Estimates for ideal, clean interfaces

Task: estimate the ML-r²SCAN+rVV10 result for F-43m CuBr(111)A on P63mc CdS(0001)B.
Answer: interfacial work of separation 1.3 J m-2

Q: What does ML-r²SCAN+rVV10 give for P42/mmc PtS(101) on Fm-3m ScN(100)?
A: The interfacial work of separation is 1.1 J m-2.

Q: What does ML-r²SCAN+rVV10 give for YF₃(001) (β-YF3 structure) covered by Li(110) (remark: this method failed a lab check: a work of adhesion's change between two substrates)?
A: The interfacial work of separation is 1.2 J m-2.

Task: estimate the ML-r²SCAN+rVV10 result for Pnma CaSnO3(001) on F-43m GaN(110).
Answer: interfacial work of separation 2.1 J m-2

Q: What does ML-r²SCAN+rVV10 give for Fd-3m NdPt2(100) on Fd-3m LiZn(111)?
A: The interfacial work of separation is 2.3 J m-2.

Task: estimate the ML-r²SCAN+rVV10 result for the delafossite PtCoO₂(0001)/cubic PbS(111) interface (remark: this method failed a lab check: work of separation).
Answer: interfacial work of separation 1.8 J m-2

Task: estimate the ML-r²SCAN+rVV10 result for the hexagonal Ta₃AlC₂(0001)/cubic GaAs(111)B interface (remark: this method failed a lab check: work of separation).
Answer: interfacial work of separation 3.5 J m-2

Q: What does ML-r²SCAN+rVV10 give for the tetragonal ZrS(001)/perovskite Ti₃AlC(100) interface?
A: The interfacial work of separation is 2.3 J m-2.

Task: estimate the ML-r²SCAN+rVV10 result for the tetragonal TiAlN₂(001) [rock salt (100)]/trigonal Ge₂As₂Te₅(0001) interface (remark: this method failed a lab check: work of separation).
Answer: interfacial work of separation 1.1 J m-2

Task: estimate the ML-r²SCAN+rVV10 result for the hexagonal MoS₂(0001)/phase III KNO₃(112̄0) interface.
Answer: interfacial work of separation 0.3 J m-2

Q: What does ML-r²SCAN+rVV10 give for the tetragonal NbTe₄(100)/cubic LaP(100) interface (remark: this method failed a lab check: work of separation)?
A: The interfacial work of separation is 0.7 J m-2.

Q: What does ML-r²SCAN+rVV10 give for the cubic Si(100)/rhombohedral NaHoS₂(101̄4) interface?
A: The interfacial work of separation is 1.2 J m-2.